Estimates, from a fitted model

Columns: ML-estimated atomic volume [Å³/atom]; ML-estimated highest optical phonon frequency [cm⁻¹]; ML-estimated Debye temperature θ_D [K]
LiH3AuC2OF4 = 11.6, 2695, 210
YRu2 = 17.7, 269, 260
W$_{0.15}$Mo$_{0.85}$Si$_{2}$ = 13.4, 448, 720
trigonal Ca$_{6}$Ge$_{2}$H$_{6}$O$_{13}$ (P3, #143) = 12.1, 2408, 440
CuSb$_{2}$Hf = 21, 189, 250
monoclinic Cs$_{3}$TlCl$_{6}$ (P2$_{1}$/c, #14) = 35, 278, 110
LiAs2 = 21, 351, 290
Rb3AlAsSe7 = 31, 388, 150
ZnTe$_{0.25}$S$_{0.75}$ = 22, 318, 300
ZnPO$_{3}$ = 11.8, 1083, 430
trigonal Cr$_{2}$BiO$_{4}$F (P3$_{2}$, #145) = 11.8, 720, 420
TlRh$_{5}$S$_{8}$ = 16.9, 415, 310
Lu$_{0.95}$Er$_{0.05}$ = 30, 144, 180
V$_{2}$HgP$_{2}$S$_{9}$ = 22, 642, 240
triclinic NbCaO$_{3}$F (P$\bar{1}$, #2) = 13.1, 857, 430
Ba$_{2}$Cr$_{3}$S$_{6}$O$_{18}$ = 14.0, 1114, 330
K$_{7}$SbO$_{6}$ = 19.3, 564, 300
monoclinic K$_{2}$CrBi$_{2}$B$_{2}$O$_{10}$ (P2$_{1}$/c, #14) = 14.6, 1327, 280
YZn$_{3}$As$_{3}$ = 21, 245, 300
Ga$_{2}$B$_{3}$Pd$_{8}$ = 12.7, 592, 280
NbCu$_{6}$Te$_{2}$ = 16.4, 272, 250
Tb$_{2}$Te$_{2}$S$_{5}$ = 24, 356, 210
HfTl$_{2}$PbO$_{4}$ = 18.3, 587, 180
KEu$_{3}$ZrCl$_{3}$O$_{4}$ = 20, 530, 270
RbHoCoSe$_{3}$ = 27, 243, 180
SrGaAu$_{3}$ = 21, 195, 160
monoclinic Ca$_{2}$MgP$_{2}$O$_{8}$ (P2$_{1}$/c, #14) = 12.4, 1143, 540
MgAg$_{2}$C$_{4}$S$_{4}$N$_{4}$ = 19.8, 2094, 180
Rb$_{2}$SrGeS$_{4}$ = 28, 413, 210
NiTe$_{6}$H$_{4}$N$_{6}$O$_{4}$ = 17.2, 2318, 190
AlCsSe$_{2}$ = 34, 411, 140
Ca$_{9}$Tb$_{3}$Ag$_{3}$Sb$_{10}$ = 28, 202, 240